Machine-learned estimates follow: all values approximate what the named method would give, and none is a calculation or measurement. Some random noise has been added.

In ML-estimated HSE06, the defect-pair binding energy associated with interstitial Zn as a nearest neighbour of Pt at a site normally held by Al in Al2O3 (R-3c) (remark: all defects neutral) is 1.3 eV.
Entry for Ta at an interstitial site adjacent to F on the O sublattice in bixbyite In2O3 (remark: all defects neutral): ML-estimated HSE06 pairwise binding energy = -0.65 eV.
For the binding energy (separated minus paired, all defects neutral) for one H atom in an interstitial position and a single B interstitial side by side in ZnO (P63mc), the ML-estimated HSE06 value is about 1.7 eV.
Within the ML-estimated HSE06 approximation, the binding energy (neutral pair relative to its separate neutral parts, positive if bound) for the 1NN complex of Y on the Si sublattice with one C atom in place of a host N atom in orthorhombic Si2N2O takes the value about 0.50 eV.
As for a single Ag interstitial paired with substitutional S on the O site at nearest-neighbour distance in monoclinic HfO2, the binding energy (neutral pair relative to its separate neutral parts, positive if bound) with ML-estimated HSE06 comes out at 0.9 eV.
Our ML-estimated HSE06 estimate of the neutral-pair binding energy for one Nb atom in place of a host B atom paired with an extra Cr atom between lattice sites at nearest-neighbour distance in BN (F-43m) is 1.7 eV.
Result for the first-neighbour pair formed by a single vanadium interstitial and an interstitial Na atom in SnO, ML-estimated HSE06 level, binding energy (separated minus paired, all defects neutral): -1.0 eV.
For substitutional Te on the P site in the first coordination shell of the Sn-on-Ga substitution in GaP, the ML-estimated HSE06 defect-pair binding energy (all species neutral, positive for attraction) is 0.3 eV.
